According to ML-r2SCAN+rVV10, a film of perovskite YScO₃(110) on cubic HfO₂(111) (remark: this method failed a lab check) has a work of separation of 2.05 J m-2.

According to ML-HSE06 with spin–orbit coupling, the junction between Al₀.₂₅In₀.₇₅Sb and Al₀.₅₆₂₅In₀.₄₃₇₅Sb, (001) orientation, at the in-plane lattice constant of GaSb (remark: this method failed a lab check) has a valence band offset ΔE_v (positive if lower in the second layer) of 0.23 eV.

At the ML-r2SCAN+rVV10 with HSE06 band edges level, Pnma InSbS3(001) on P63/mmc MoTe2(0001) shows a valence band offset ΔE_v (positive if lower in the substrate) of -1.29 eV.

At the ML-r2SCAN+rVV10 level, TiO₂-PbO-B₂O₃-SiO₂ glass (molar ratio 41.1:29.7:14.3:14.9) (remark: a learned potential made the glass) shows a material density of 4.76 g/cm³.

At the ML-r2SCAN+rVV10 level, AlSrBrCl4 (space group C2/m) shows a formation energy from the elements of -2.20 eV per atom.

At the ML-r2SCAN+U level, the (0 0 1) surface of orthorhombic MnAs₂O₄ (space group Pnma, No. 62) shows a valence band maximum below the vacuum level of 5.46 eV.

At the ML-r2SCAN+rVV10 level, a neutral Be vacancy defect (Vac_Be) in tetragonal Zn₃BeTe₄ (space group I-42m, No. 121) (at the Be-rich extreme) shows a defect formation energy of 2.36 eV.

At the ML-r2SCAN level, FrLi(NH2)2 (space group P6222) shows a shear modulus of 9.8 GPa.

At the ML-r2SCAN+rVV10 level, amorphous Sn18Se58Ta24 (remark: a learned potential made the glass) shows a material density of 6.94 g/cm³.

According to ML-r2SCAN, a neutral Ir vacancy defect (Vac_Ir) in tetragonal IrPd₂Zn₄ (space group I4/mmm, No. 139) (at the Ir-rich extreme) has a defect formation energy of 1.03 eV.

According to ML-r2SCAN+rVV10 with HSE06 band edges, Pb(001) on MgF2(110) (rutile structure) has an n-SBH of 2.34 eV.

According to ML-r2SCAN, cubic ZrFe₁₀B₃ (space group Fm-3m, No. 225) has a bulk modulus K of 182 GPa.